ML estimates (not first-principles results)

We ran ML-DFT-r2SCAN on a crystalline RuC/a-Al2O3 stack (remark: a learned potential made the glass) and found that its unrelaxed work of separation is 1.41 J/m².
We ran ML-r2SCAN+D4 on TeSe2 (121) [P2/c, no. 13] and found that its ionization potential is 5.28 eV.
When AlB2 (21-31) [P6/mmm, no. 191] is calculated with ML-r2SCAN+rVV10, the work function is 4.43 eV.
We ran ML-r2SCAN+rVV10 on Sn3W(PO4)6 [R3, no. 146] and found that its predicted band gap is 3.16 eV.
When the InAs/In0.8125Al0.0625Ga0.125As0.5P0.5 interface grown on GaAs(110) is calculated with ML-HSE06 with spin–orbit coupling (remark: this method failed a lab check), the hole barrier from the first layer into the second is 0.39 eV.
We ran ML-r2SCAN+rVV10 on the NaInSe2(10-14)/BeTe(110) interface (remark: this method failed a lab check) and found that its work of separation is 0.39 J/m².
We ran ML-DFT-PBEsol on Rb2Ir3Pt7Si5 [C2] and found that its bulk modulus is 97 GPa.
When ScTiTa2C3N (001) [P4/nmm, no. 129] is calculated with an ML model of the study of adsorption in HSE06+D4 (starting from r2SCAN's structures), the adsorption energy of H by HSE06+D4 is 0.14 eV.